# Output of a DFT surrogate (not simulated directly)

## CuBi3As2Se2 [P2/m], Mg substituting for Cu (Mg_Cu)
ML-HSE06 results
remark: further charges may be stable
(1+/0) charge transition level above the VBM: 0.33 eV

## Al2TlZnB3Te4O6 [P-4m2], Zn on the O site (Zn_O)
ML-HSE06 results
remark: further charges may be stable
acceptor ionization energy (0/1−): 1.04 eV

## V4MnRu3 [P4/mmm]
ML-r²SCAN results
bulk modulus K: 199 GPa

## AlO2H (100) on SiO2 (110) [I-42d]
ML-r2SCAN+rVV10 with HSE06 band edges results
ΔEv (film relative to the substrate): 0.98 eV

## Ba2CaCo2SiPd11 [P1]
ML-r²SCAN results
shear modulus: 31.8 GPa

## amorphous HfO2-Al2O3-BaO-GeO2 (molar ratio 72.1:9.3:9.8:8.7)
ML-r²SCAN results
remark: a learned potential made the glass
DC dielectric constant: 15.5

## amorphous Ga2O3-In2O3-SnO2 (31.9 mol% SnO2 and 25.2 mol% In2O3, balance Ga2O3)
ML-r2SCAN+rVV10 results
remark: a learned potential made the glass
E: 118 GPa

## Sr3Al8Pd7 [I4/mmm]
ML-r²SCAN results
intraband plasma frequency: 4.17 eV

## amorphous B64Ta20Si16 oxide
ML-r²SCAN results
remark: a learned potential made the glass
DC dielectric constant: 5.92

## Cu3Au (111) on a ruthenium diboride-type RuB2 (210) substrate
ML-r2SCAN+rVV10 results
remark: this method failed a lab check
work of separation (WoS): 2.93 J/m^2

## Si (111)/UO2F2 (0001) interface
ML-r2SCAN+rVV10 results
remark: this method failed a lab check
work of interfacial separation: 1.37 J/m^2

## largely disordered CaMo on amorphous ZrO2 with 4.5 O/nm² between them
ML-r²SCAN results
remark: a learned potential made the glass
rigid work of separation: 3.61 J/m^2

## Cs2ZnSnSe4(001) slab [C2/c]
ML-r2SCAN+rVV10 results
ionisation energy: 4.62 eV

## Li4Nb2Mo6C9(31-1) slab [C2/m]
ML-RPBE results
energy of nitrogen adsorption with the revised Perdew–Burke–Ernzerhof (RPBE) functional: -0.75 eV

## Na2InGaSn4 [P21], In migration by the vacancy mechanism, charge: 2, path: the easiest
ML-r2SCAN+rVV10 on a learned potential's paths results
activation energy for migration: 0.86 eV

## CuPt3CrS5 [C2/m]
ML-r2SCAN+rVV10 results
hole effective mass mp*: 1.09 mₑ

## Cr3Si/GaN (0001) stack
ML-r2SCAN with HSE06 band edges results
remark: this method failed a lab check
ΦBn: 0.74 eV

## TiN (100)/Ca3GeO (121)
ML-r2SCAN+rVV10 with HSE06 band edges results
remark: this method failed a lab check
ΦBn: 0.88 eV

## Dy4B6O15 [C2/c], temperature: 300 K
ML-r²SCAN results
monoisotopic lattice thermal conductivity: 4.2 W m⁻¹ K⁻¹

## Cr2ScO4(110) slab [C2/c], from the bulk band edges
ML-HSE06 results
ionisation energy: 4.88 eV

## amorphous SiO2-MgO-Al2O3-La2O3 (molar ratio 61.1:27.8:8.9:2.2)
ML-r²SCAN results
remark: a learned potential made the glass
E_form: -2.99 eV per atom

## MgZn2Ni2GePd3Pt4 [P-1]
ML-GGA-PBEsol results
resistivity ρ at 300 K: 14.8 μΩ-cm

## amorphous Ga39Te23Si21Se17
ML-r²SCAN results
remark: a learned potential made the glass
DC dielectric constant: 14.5

## BaHoAgTe3(011) slab [Cmcm], from the bulk band edges
ML-r2SCAN+rVV10 results
remark: 4f levels left out
ionisation energy: 5.12 eV